Q: What does ML-r²SCAN give for amorphous Y<sub>2</sub>O<sub>3</sub>-doped Ta<sub>2</sub>O<sub>5</sub> (22 mol% Y<sub>2</sub>O<sub>3</sub>) (remark: a learned potential made the glass)?
A: The formation energy is -3.01 eV atom⁻¹.

Q: What does ML-r²SCAN give for amorphous Si73Sc23Ti4 oxynitride with 31% N (remark: a learned potential made the glass)?
A: The formation energy is -2.44 eV atom⁻¹.

Q: What does ML-r2SCAN+D3 give for a-Sb<sub>44</sub>S<sub>31</sub>Ge<sub>25</sub> (remark: a learned potential made the glass)?
A: The formation energy is -0.05 eV atom⁻¹.

Task: estimate the ML-r²SCAN result for a-La<sub>2</sub>O<sub>3</sub>-Y<sub>2</sub>O<sub>3</sub>-SiO<sub>2</sub> (39.6 mol% Y<sub>2</sub>O<sub>3</sub> and 19.8 mol% SiO<sub>2</sub>, balance La<sub>2</sub>O<sub>3</sub>) (remark: a learned potential made the glass).
Answer: formation energy -3.47 eV atom⁻¹

Q: What does ML-r2SCAN+D3 give for a-Se<sub>51</sub>Ga<sub>30</sub>Ta<sub>19</sub> (remark: a learned potential made the glass)?
A: The formation energy is -0.75 eV atom⁻¹.

Q: What does ML-r²SCAN give for amorphous La51Sr35Ti7Si7 oxide (remark: a learned potential made the glass)?
A: The formation energy is -3.28 eV atom⁻¹.

Task: estimate the ML-r2SCAN+D3 result for amorphous As23Sb77 (remark: a learned potential made the glass).
Answer: formation energy -0.01 eV atom⁻¹

Task: estimate the ML-r2SCAN+D3 result for a-Te<sub>91</sub>Si<sub>9</sub> (remark: a learned potential made the glass).
Answer: formation energy 0.09 eV atom⁻¹

Q: What does ML-r²SCAN give for a-Ge<sub>0.69</sub>La<sub>0.26</sub>Sc<sub>0.05</sub>O<sub>x</sub>N<sub>y</sub> (N/(N+O) = 0.19) (remark: a learned potential made the glass)?
A: The formation energy is -2.25 eV atom⁻¹.

Task: estimate the ML-r2SCAN+D3 result for amorphous Ge19Sb23Si9Se49 (remark: a learned potential made the glass).
Answer: formation energy -0.15 eV atom⁻¹

Task: estimate the ML-r2SCAN+D3 result for a-Se<sub>90</sub>Ge<sub>6</sub>As<sub>4</sub> (remark: a learned potential made the glass).
Answer: formation energy 0.03 eV atom⁻¹

Task: estimate the ML-r2SCAN+D3 result for a-Se<sub>82</sub>Si<sub>12</sub>As<sub>6</sub> (remark: a learned potential made the glass).
Answer: formation energy -0.10 eV atom⁻¹